Output of a DFT surrogate for materials that may not exist (not first-principles results).

SrAg2V4O12 (P4/nbm), Ag and Sr on each other's sites, charge: 0 by ML-r²SCAN => site-exchange energy for two neighboring atoms 1.08 eV
BaSr₈Nb₆Pd₇ (No. 47), Nb_Pd + Pd_Nb antisite pair, charge: 0 by ML-r²SCAN => site-exchange energy for two neighboring atoms 1.50 eV
TiMn₇O₁₆ (No. 71), Mn_Ti + Ti_Mn antisite pair, charge: 0 by ML-r²SCAN => site-exchange energy for two neighboring atoms -0.18 eV
BaSi₂S₅ (No. 167), Ba_S + S_Ba antisite pair, charge: 0 by ML-r2SCAN+rVV10 => site-exchange energy for two neighboring atoms 5.91 eV
RbInSb (No. 164), Sb_In + In_Sb antisite pair, charge: 0 by ML-r²SCAN => site-exchange energy for two neighboring atoms 1.07 eV
LiEr₃Ga₂ (No. 65), Ga_Li + Li_Ga antisite pair, charge: 0 by ML-r²SCAN => site-exchange energy for two neighboring atoms 0.45 eV
BaBe₂PbS₄ (No. 43), Ba_Be + Be_Ba antisite pair, charge: 0 by ML-r²SCAN => site-exchange energy for two neighboring atoms 3.52 eV
Rh₂Si (No. 62), Rh_Si + Si_Rh antisite pair, charge: 0 by ML-r²SCAN => site-exchange energy for two neighboring atoms 2.80 eV
hafnium digermanide (No. 225), Hf_Ge + Ge_Hf antisite pair, charge: 0 by ML-r²SCAN => site-exchange energy for two neighboring atoms 3.08 eV
Ag2HfGa (Fm-3m), Ga and Ag on each other's sites, charge: 0 by ML-r²SCAN => site-exchange energy for two neighboring atoms 0.57 eV
ZnMg2N2 (P-3m1), Zn and Mg on each other's sites, charge: 0 by ML-r²SCAN => site-exchange energy for two neighboring atoms 0.63 eV
Pd₃Sn (No. 63), Pd_Sn + Sn_Pd antisite pair, charge: 0 by ML-r²SCAN => site-exchange energy for two neighboring atoms 1.80 eV